* cubic sodium magnesium chloride (Na4MgCl6) (space group Im-3m): ML-r2SCAN+rVV10 formation energy per atom -2.1 eV atom⁻¹
* MnYF7 (space group Pm-3m): ML-r2SCAN+U (remark: without LO-TO splitting) highest Γ-point phonon frequency 678 1/cm